amorphous AlZnOx (Al:Zn = 62:38) by ML-r2SCAN+rVV10 (remark: a learned potential made the glass) => modulus of elasticity 123 GPa
amorphous aluminum lutetium oxide (Al0.52Lu0.48O1.5) by ML-r2SCAN+rVV10 (remark: a learned potential made the glass) => modulus of elasticity 127 GPa
amorphous Zn46Ge43Al11 oxide by ML-r2SCAN+rVV10 (remark: a learned potential made the glass) => modulus of elasticity 84 GPa
amorphous ZrSiBiOx (Zr:Si:Bi = 50:40:10) by ML-r2SCAN+rVV10 (remark: a learned potential made the glass) => modulus of elasticity 91 GPa
amorphous Te-Sr-O-N (cation ratio Te:Sr = 66:34, N/(N+O) = 0.48) by ML-r2SCAN+rVV10 (remark: a learned potential made the glass) => modulus of elasticity 35.0 GPa
amorphous InZnSnGaOx (In:Zn:Sn:Ga = 67:15:11:7) by ML-r2SCAN+rVV10 (remark: a learned potential made the glass) => modulus of elasticity 110 GPa
amorphous Co–B–P (58 at.% Co, 24 at.% B and 18 at.% P) by ML-DFT-r2SCAN (remark: a learned potential made the glass; the modulus is about 15% above a fully relaxed glass's) => modulus of elasticity 191 GPa
amorphous W–B–C (85 at.% W, 11 at.% B and 4 at.% C) by ML-DFT-r2SCAN (remark: a learned potential made the glass; the modulus is about 15% above a fully relaxed glass's) => modulus of elasticity 245 GPa
amorphous Mg–C–H (15 at.% Mg, 40 at.% C and 45 at.% H, ρ = 2.353 g/cm³) by ML-r2SCAN+rVV10 (remark: a learned potential made the glass) => modulus of elasticity 199 GPa
amorphous Hf-Si-La-O-N (cation ratio Hf:Si:La = 69:17:14, N/(N+O) = 0.13) by ML-r2SCAN+rVV10 (remark: a learned potential made the glass) => modulus of elasticity 126 GPa
amorphous Te85Si10As5 oxide by ML-r2SCAN+rVV10 (remark: a learned potential made the glass) => modulus of elasticity 46.9 GPa
amorphous Si-Mg-O-N (cation ratio Si:Mg = 64:36, N/(N+O) = 0.08) by ML-r2SCAN+rVV10 (remark: a learned potential made the glass) => modulus of elasticity 96 GPa
amorphous Si48Te45In7 by ML-r2SCAN+rVV10 (remark: a learned potential made the glass) => modulus of elasticity 32.4 GPa
amorphous Se37Bi63 by ML-r2SCAN+rVV10 (remark: a learned potential made the glass) => modulus of elasticity 26.5 GPa
amorphous Ge–As–Te (38 at.% Ge, 44 at.% As and 18 at.% Te) by ML-r2SCAN+rVV10 (remark: a learned potential made the glass) => modulus of elasticity 38.5 GPa
amorphous Si89Bi11 oxynitride with 13% N by ML-r2SCAN+rVV10 (remark: a learned potential made the glass) => modulus of elasticity 78 GPa
amorphous Zr-Si-Sc-O-N (cation ratio Zr:Si:Sc = 48:31:21, N/(N+O) = 0.5) by ML-r2SCAN+rVV10 (remark: a learned potential made the glass) => modulus of elasticity 146 GPa
amorphous In–Sb–Se (19 at.% In, 56 at.% Sb and 25 at.% Se) by ML-r2SCAN+rVV10 (remark: a learned potential made the glass) => modulus of elasticity 33.8 GPa
amorphous Si0.487B0.449N0.064:H (22 at.% H, ρ = 1.835 g/cm³) by ML-r2SCAN+rVV10 (remark: a learned potential made the glass) => modulus of elasticity 78 GPa
amorphous Co–Mo–Si (48 at.% Co, 42 at.% Mo and 10 at.% Si) by ML-DFT-r2SCAN (remark: a learned potential made the glass; the modulus is about 15% above a fully relaxed glass's) => modulus of elasticity 179 GPa
amorphous B0.474C0.305N0.221:H (5 at.% H, ρ = 3.094 g/cm³) by ML-r2SCAN+rVV10 (remark: a learned potential made the glass) => modulus of elasticity 573 GPa
amorphous GaSnHfOx (Ga:Sn:Hf = 53:36:11) by ML-r2SCAN+rVV10 (remark: a learned potential made the glass) => modulus of elasticity 131 GPa
amorphous Nb–Zn–Sb–Te (21 at.% Nb, 13 at.% Zn, 23 at.% Sb and 43 at.% Te) by ML-r2SCAN+rVV10 (remark: a learned potential made the glass) => modulus of elasticity 37.8 GPa
amorphous Si-Al-O-N (cation ratio Si:Al = 80:20, N/(N+O) = 0.08) by ML-r2SCAN+rVV10 (remark: a learned potential made the glass) => modulus of elasticity 86 GPa